# Output of a DFT surrogate for real and hypothetical materials (not calculations)

At the ML-r2SCAN meta-GGA level, LiCa2Be(B2O5)(BO3) [P21/c] shows an upper limit of the phonon spectrum of 1484 cm^-1.

At the ML-r2SCAN and r2SCAN+rVV10 level, Cd1 Se2 Sr1 [Cm] shows an ionic dielectric constant of 7.

According to ML-r2SCAN+U, Ba3 Cu2 O9 Ru1 [C2/m] has a tensile modulus of 136 GPa.

At the ML-r2SCAN meta-GGA level, Ge1 Na2 S2 Se2 Zn1 [Fmm2] shows a m* (hole polaron) of 1.4 m_e.